| Formula | Method | Remark | Volumetric mass density [g/cm³] |
|---|---|---|---|
| amorphous N-P-Hf (12 at.% P and 10 at.% Hf, balance N) | ML-r2SCAN meta-GGA | a learned potential made the glass | 5.08 |
| amorphous Se-As-Al (37 at.% As and 11 at.% Al, balance Se) | ML-r2SCAN+rVV10 | a learned potential made the glass | 4.32 |
| amorphous Ta-Mg-O (cation ratio Ta:Mg = 84:16) | ML-r2SCAN+rVV10 | a learned potential made the glass | 7.27 |
| amorphous zinc germanium gallium silicon oxide (Zn$_{0.53}$Ge$_{0.2}$Ga$_{0.16}$Si$_{0.11}$O$_{1.39}$) | ML-r2SCAN+rVV10 | a learned potential made the glass | 4.79 |